Surrogate-model predictions

{"compound": "tungstenite (tungsten(IV) sulfide)", "space_group": "P63/mmc, no. 194", "system": "Mo at the W position adjacent to Ag at the W position", "method": "estimated hybrid DFT (HSE06)", "remark": "shallow levels aren't counted", "(-1/-2) thermodynamic transition level above the valence band edge [eV]": 0.87}